| Formula | Theory | Remark | Result |
|---|---|---|---|
| β-Al<sub>0.75</sub>Ga<sub>1.25</sub>O<sub>3</sub>/β-Al<sub>0.5</sub>In<sub>0.5</sub>GaO<sub>3</sub> interface, (−201) orientation, at the in-plane lattice constant of β-Al<sub>0.75</sub>Ga<sub>1.25</sub>O<sub>3</sub> | an ML model of a dielectric-dependent hybrid+SOC | this method failed a lab check | E<sub>c</sub>(β-Al<sub>0.5</sub>In<sub>0.5</sub>GaO<sub>3</sub>) - E<sub>c</sub>(β-Al<sub>0.75</sub>Ga<sub>1.25</sub>O<sub>3</sub>) -0.59 eV |
| Ba0.5Pb0.5Hf0.75Ge0.25O3/La0.5Y0.5ScO3 on SrHf0.75Ti0.25O3(001) | an ML model of a dielectric-dependent hybrid+SOC | this method failed a lab check | E<sub>c</sub>(La<sub>0.5</sub>Y<sub>0.5</sub>ScO<sub>3</sub>) - E<sub>c</sub>(Ba<sub>0.5</sub>Pb<sub>0.5</sub>Hf<sub>0.75</sub>Ge<sub>0.25</sub>O<sub>3</sub>) 1.62 eV |